Provenance: each value below was estimated by a machine-learned model emulating the named method, and none was calculated or measured. Some random noise has been added.

The ML-r2SCAN value of the segregation energy per dopant atom for S on the Ge sublattice at the interface of V5Si3 on Ge(001) (remark: an idealized interface) is about -3.35 eV.
For interstitial Na located at the Si(001)/Sr boundary (remark: an idealized interface), the ML-r2SCAN segregation energy (energy change on moving the dopant from inside the semiconductor to its most stable interface site) is -0.7 eV.
For the NbB2/Si(110) interface with substitutional N on the Si site (remark: an idealized interface), we find the ML-r2SCAN dopant segregation energy (positive if the dopant prefers the semiconductor interior to every interface site) to be -2.0 eV.
The ML-r2SCAN data give the segregation energy (best interface site versus semiconductor bulk, negative values favour pile-up) for the Li interstitial at the interface that Si(111) forms with Hf5Ge3 (Mn5Si3 type) (remark: an idealized interface) as -1.0 eV.
Here the interfacial dopant segregation energy for the Ta interstitial at an interface site in the SrSi/Si(110) stack (remark: an idealized interface) is given by ML-r2SCAN as -1.53 eV.
The interfacial segregation energy (energy at the preferred interface site, taking the semiconductor interior as zero) for an extra Pd atom between lattice sites at the V3B2 (relaxed from COD 1510850)/Si(001) interface (remark: an idealized interface), according to ML-r2SCAN, is about -2.0 eV.
If ML-r2SCAN is used for a single N interstitial sitting between the Ni3Ge (Cu3Au type) film and the Si(110) surface (remark: an idealized interface), the resulting segregation energy (negative when the best interface site is more stable than a site inside the semiconductor) is about -1.7 eV.
The ML-r2SCAN functional places the interface segregation energy for interstitial S at the junction of Hf5Ga3 (relaxed from COD 1523286) and Si(001) (remark: an idealized interface) at -2.7 eV.
If ML-r2SCAN is used for an interface between Re (hcp) and Ge(110) containing As substituting for Ge (remark: an idealized interface), the resulting segregation energy (dopant energy at the best interface site minus that inside the semiconductor) is -1.37 eV.
In the case of Te at a site normally held by Si at the junction of Zr5Ge3 and Si(110) (remark: an idealized interface), the interface segregation energy (referenced to the dopant inside the semiconductor, negative if the best interface site attracts it) from ML-r2SCAN is -2.5 eV.
ML-r2SCAN puts the interfacial dopant segregation energy for the Be_Si substitutional defect located at the Si(001)/TaB2 boundary (remark: an idealized interface) at -0.97 eV.
The ML-r2SCAN prediction for the segregation energy (final minus initial energy as the dopant leaves the semiconductor interior for the best interface site) of an interstitial B atom at an interface site in the Eu/Ge(001) stack (remark: an idealized interface) is -3.7 eV.
In this work, the energy of segregation (dopant at the optimal interface site minus dopant in the semiconductor) for interstitial Zr at the interface that Ge(110) forms with Cu (remark: an idealized interface) at the ML-r2SCAN level is -2.45 eV.
The segregation energy (dopant energy at the best interface site minus that inside the semiconductor) obtained with ML-r2SCAN for the amorphous Y2Zr2O7/Si3Ge(001) heterointerface hosting the Au interstitial (remark: an idealized interface; a learned potential made the glass) is -1.7 eV.
We report the ML-r2SCAN segregation energy (final minus initial energy as the dopant leaves the semiconductor interior for the best interface site) for Ga occupying one Si site where WGe2 meets Si(001) (remark: an idealized interface) as -0.7 eV.
For one C atom in an interstitial position located at the SiGe(001)/YZn (relaxed from COD 1541248) boundary (remark: an idealized interface), ML-r2SCAN gives the interfacial segregation energy (energy at the preferred interface site, taking the semiconductor interior as zero) as about -2.5 eV.
Evaluating the segregation energy for substitutional Zn at the boundary between Si(001) and a film of Er (remark: an idealized interface) with ML-r2SCAN gives about -1.8 eV.
If you need the segregation energy (dopant energy at the best interface site minus that inside the semiconductor) for an interstitial Fe atom at the interface between Er and Si(110) (remark: an idealized interface), ML-r2SCAN gives -2.8 eV.
